These calculated values have been blurred a little, so none is exact.

What does approximate r²SCAN (VASP, relaxed) give for the segregation energy ΔE_seg vs. bulk of the B-for-Si substitution at plane 3, site 1 (4-fold coordinated by Si) in a-Ti0.50Si0.50-on-Si contact sample 22? -0.4 eV.
Approximate r²SCAN (VASP, relaxed) | P substituting for Si on the film side of the interface between Si and amorphous Ti0.50Si0.50 (sample 8, site 13, coordinated by 6 Ti and 1 Si) | segregation energy ΔE_seg vs. bulk | -1.30 eV
Evaluating the segregation energy ΔE_seg vs. bulk for the B-for-Si substitution at plane 3, site 4 (4-fold coordinated by Si) in a-Co0.50Si0.50-on-Si contact sample 3 with approximate r²SCAN (VASP, relaxed) gives about -0.3 eV.
Entry for Sn substituting for Si on the film side of the interface between Si and amorphous Ti0.50Si0.50 (sample 7, site 11, coordinated by 7 Ti and 2 Si): approximate r²SCAN (VASP, relaxed) segregation energy ΔE_seg vs. bulk = about 0.85 eV.
For the B-for-Si substitution at plane 5, site 2 (4-fold coordinated by Si) in a-Ti0.50Si0.50-on-Si contact sample 1, approximate r²SCAN (VASP, relaxed) gives the segregation energy ΔE_seg vs. bulk as about -0.36 eV.
Our approximate r²SCAN (Ansatz, unrelaxed) estimate of the segregation energy ΔE_seg vs. bulk for Ga for Si in plane 3 (site 3, with 4 Si as neighbours) at a contact of amorphous Ni0.50Si0.50 on Si, sample 4 is about -0.27 eV.
For a system consisting of substitutional Sb at Ge site 4 (4 Ge nearest neighbors) in layer 2 of the a-Ti0.50(Si,Ge)0.50/Si0.5Ge0.5 interface (sample 15), the approximate HSE06 with spin–orbit coupling segregation energy ΔE_seg vs. bulk is -1.2 eV.
Turning to substitutional Ga on Si site 1 (2 Ge and 2 Si neighbors) in layer 2 of the a-Ti0.33(Si,Ge)0.67/Si0.5Ge0.5 interface (sample 2), the approximate HSE06 with spin–orbit coupling segregation energy ΔE_seg vs. bulk amounts to -0.1 eV.
For sample 1 of silicon contacted by amorphous Co0.50Si0.50 with the Si atom at site 1 of plane 1 (adjacent to 3 Co and 2 Si) replaced by B, the approximate HSE06 (Ansatz, unrelaxed, k points: 2, spin: True) segregation energy ΔE_seg vs. bulk is -0.71 eV.
The segregation energy ΔE_seg vs. bulk for As for Si in the film (site 2, with 4 Co and 2 Si as neighbours) at a contact of amorphous Co0.50Si0.50 on Si, sample 1, according to approximate r²SCAN (VASP, unrelaxed, k points: 2, spin: False), is 0.04 eV.
For interstitial In in the amorphous film of an a-Ti0.50Ge0.50/Ge contact (site 3, 2 Ti and 8 Ge neighbors, sample 2), the segregation energy ΔE_seg vs. bulk at the approximate r²SCAN (Ansatz, on VASP's structure, k points: 4) level of theory is -0.2 eV.
